According to an ML model of a dielectric-dependent hybrid with spin–orbit coupling, LaₓBi₁₋ₓScO₃ (x = 0.5)/SrₓPb₁₋ₓTiO₃ (x = 0.5) on a (001) Ba₀.₅Pb₀.₅Zr₀.₅Ge₀.₅O₃ substrate (remark: this method failed a lab check) has a ΔEc (Sr₀.₅Pb₀.₅TiO₃ relative to La₀.₅Bi₀.₅ScO₃) of -1.08 eV.
According to an ML model of a dielectric-dependent hybrid with spin–orbit coupling, SrTiO₃/KₓAg₁₋ₓNbO₃ (x = 0.5) on a (001) LaAl₀.₅Ga₀.₅O₃ substrate (remark: this method failed a lab check) has a ΔEc (K₀.₅Ag₀.₅NbO₃ relative to SrTiO₃) of -0.66 eV.
At the ML model of a dielectric-dependent hybrid with spin–orbit coupling level, AgNbO₃/KTaₓNb₁₋ₓO₃ (x = 0.25) on a (001) La₀.₅Bi₀.₅InO₃ substrate (remark: this method failed a lab check) shows a ΔEc (KTa₀.₂₅Nb₀.₇₅O₃ relative to AgNbO₃) of 0.04 eV.
At the ML model of a dielectric-dependent hybrid with spin–orbit coupling level, SrHfO₃/KₓAg₁₋ₓNbO₃ (x = 0.5) on a (001) BaHf₀.₇₅Ti₀.₂₅O₃ substrate (remark: this method failed a lab check) shows a ΔEc (K₀.₅Ag₀.₅NbO₃ relative to SrHfO₃) of -2.91 eV.
At the ML model of a dielectric-dependent hybrid with spin–orbit coupling level, BaₓPb₁₋ₓHfO₃ (x = 0.5)/KₓNa₁₋ₓTaO₃ (x = 0.5) on a (001) KTaO₃ substrate (remark: this method failed a lab check) shows a ΔEc (K₀.₅Na₀.₅TaO₃ relative to Ba₀.₅Pb₀.₅HfO₃) of -0.68 eV.
According to an ML model of a dielectric-dependent hybrid with spin–orbit coupling, β-AlInₓGa₁₋ₓO₃ (x = 0.5)/β-Al₁.₂₅In₀.₂₅Ga₀.₅O₃ on a (001) β-Al₀.₇₅In₀.₂₅GaO₃ substrate (remark: this method failed a lab check) has a ΔEc (β-Al₁.₂₅In₀.₂₅Ga₀.₅O₃ relative to β-AlIn₀.₅Ga₀.₅O₃) of 0.53 eV.
At the ML model of a dielectric-dependent hybrid with spin–orbit coupling level, β-AlInₓGa₁₋ₓO₃ (x = 0.25)/β-Al₁.₂₅In₀.₅Ga₀.₂₅O₃ on a (2̄01) β-Al₁.₂₅In₀.₅Ga₀.₂₅O₃ substrate (remark: this method failed a lab check) shows a ΔEc (β-Al₁.₂₅In₀.₅Ga₀.₂₅O₃ relative to β-AlIn₀.₂₅Ga₀.₇₅O₃) of 0.05 eV.
At the ML model of a dielectric-dependent hybrid with spin–orbit coupling level, β-Al₀.₅In₀.₂₅Ga₁.₂₅O₃/β-(AlₓGa₁₋ₓ)₂O₃ (x = 0.25) on a (001) β-AlGaO₃ substrate (remark: this method failed a lab check) shows a ΔEc (β-Al₀.₅Ga₁.₅O₃ relative to β-Al₀.₅In₀.₂₅Ga₁.₂₅O₃) of 0.28 eV.
At the ML model of a dielectric-dependent hybrid with spin–orbit coupling level, BiScO₃/K₀.₅Ag₀.₅Nb₀.₇₅Sb₀.₂₅O₃ on a (001) NaTa₀.₅Nb₀.₅O₃ substrate (remark: this method failed a lab check) shows a ΔEc (K₀.₅Ag₀.₅Nb₀.₇₅Sb₀.₂₅O₃ relative to BiScO₃) of -1.39 eV.
According to an ML model of a dielectric-dependent hybrid with spin–orbit coupling, NaTaₓSb₁₋ₓO₃ (x = 0.5)/SrₓCa₁₋ₓHfO₃ (x = 0.5) on a (001) KNbO₃ substrate (remark: this method failed a lab check) has a ΔEc (Sr₀.₅Ca₀.₅HfO₃ relative to NaTa₀.₅Sb₀.₅O₃) of 1.70 eV.
At the ML model of a dielectric-dependent hybrid with spin–orbit coupling level, PbZrₓTi₁₋ₓO₃ (x = 0.25)/KₓNa₁₋ₓNbO₃ (x = 0.5) on a (001) K₀.₅Ag₀.₅NbO₃ substrate (remark: this method failed a lab check) shows a ΔEc (K₀.₅Na₀.₅NbO₃ relative to PbZr₀.₂₅Ti₀.₇₅O₃) of -0.35 eV.
At the ML model of a dielectric-dependent hybrid with spin–orbit coupling level, Sr0.5Ca0.5SnO3/PbTiO3 on SrZr0.5Ti0.5O3(001) (remark: this method failed a lab check) shows a ΔEc (PbTiO₃ relative to Sr₀.₅Ca₀.₅SnO₃) of -0.36 eV.
According to an ML model of a dielectric-dependent hybrid with spin–orbit coupling, La0.5Bi0.5Al0.25Sc0.75O3/LaSc0.75In0.25O3 on PrScO3(001) (remark: this method failed a lab check) has a ΔEc (LaSc₀.₇₅In₀.₂₅O₃ relative to La₀.₅Bi₀.₅Al₀.₂₅Sc₀.₇₅O₃) of 1.94 eV.
According to an ML model of a dielectric-dependent hybrid with spin–orbit coupling, β-Al₁.₂₅In₀.₅Ga₀.₂₅O₃/β-Al₁.₂₅In₀.₂₅Ga₀.₅O₃ on a (010) β-Al₁.₅In₀.₅O₃ substrate (remark: this method failed a lab check) has a ΔEc (β-Al₁.₂₅In₀.₂₅Ga₀.₅O₃ relative to β-Al₁.₂₅In₀.₅Ga₀.₂₅O₃) of 0.36 eV.
According to an ML model of a dielectric-dependent hybrid with spin–orbit coupling, LaAlₓY₁₋ₓO₃ (x = 0.25)/LaScO₃ on a (001) PbZrO₃ substrate (remark: this method failed a lab check) has a ΔEc (LaScO₃ relative to LaAl₀.₂₅Y₀.₇₅O₃) of -0.57 eV.
According to an ML model of a dielectric-dependent hybrid with spin–orbit coupling, SrSnO₃/SrZrO₃ on a (001) CaZr₀.₅Ge₀.₅O₃ substrate (remark: this method failed a lab check) has a ΔEc (SrZrO₃ relative to SrSnO₃) of 1.47 eV.